Estimates for ideal, clean interfaces

rhombohedral NiCl2(0001)/trigonal La2O3(01-11) by surrogate r2SCAN+rVV10 -> work per unit area to separate the interface into two free surfaces 0.39 J/m2
Bi(0001) coating on MoSi-terminated A15-type Mo3Si(001) by surrogate r2SCAN+rVV10 (remark: this method has passed no lab check, and failed one on pairs that react) -> reversible work per unit area to separate the interface into two free surfaces 1.5 J/m2
trigonal TiSe2(0001)/tetragonal TaNi2(110) by surrogate r2SCAN+rVV10 -> work per unit area to separate the interface into two free surfaces 1.74 J/m2
cubic Ni3Si(110)/orthorhombic Ti2Se(110) by surrogate r2SCAN+rVV10 -> work per unit area to separate the interface into two free surfaces 4.47 J/m2
Fm-3m ScSe(100) on Pnma GeS(001) by surrogate r2SCAN+rVV10 (remark: this method failed a lab check: work of separation) -> work per unit area to separate the interface into two free surfaces 0.51 J/m2
tetragonal InGaAs2(001) [zincblende (100)]/tetragonal Cu2ZnGeSe4(001) by surrogate r2SCAN+rVV10 -> work per unit area to separate the interface into two free surfaces 1.02 J/m2
cubic Nb3Au(110)/cubic VFeSb(110) by surrogate r2SCAN+rVV10 (remark: this method failed a lab check: work of separation) -> work per unit area to separate the interface into two free surfaces 4.02 J/m2
monoclinic Pd5B2(100)/hexagonal Pd2Si(11-21) by surrogate r2SCAN+rVV10 -> work per unit area to separate the interface into two free surfaces 2.98 J/m2
tetragonal IrO2(110)/cubic Cu3Au(110) by surrogate r2SCAN+rVV10 -> work per unit area to separate the interface into two free surfaces 2.22 J/m2
I4/mmm MoSi2(110) on Pnma BaCu2S2(001) by surrogate r2SCAN+rVV10 (remark: this method failed a lab check: work of separation) -> work per unit area to separate the interface into two free surfaces 2.08 J/m2
cubic CdTe(110)/cubic KZnF3(110) by surrogate r2SCAN+rVV10 -> work per unit area to separate the interface into two free surfaces 0.32 J/m2
cubic ScPt(110)/cubic YIr2(111) by surrogate r2SCAN+rVV10 -> work per unit area to separate the interface into two free surfaces 3.36 J/m2
orthorhombic Ag3Sn(001)/cubic Pb(111) by surrogate r2SCAN+rVV10 -> work per unit area to separate the interface into two free surfaces 1.27 J/m2
Hf(0001) coating on C-terminated antiperovskite-type Ti3AlC(111) by surrogate r2SCAN+rVV10 (remark: this method has passed no lab check, and failed one on pairs that react) -> reversible work per unit area to separate the interface into two free surfaces 4.7 J/m2
Al(001) coating on rock salt-type KCl(110) by surrogate r2SCAN+rVV10 (remark: this method failed a lab check: a work of adhesion's change between two substrates) -> reversible work per unit area to separate the interface into two free surfaces 0.33 J/m2
monoclinic GdTaO4(001)/orthorhombic TlF(100) by surrogate r2SCAN+rVV10 -> work per unit area to separate the interface into two free surfaces 0.45 J/m2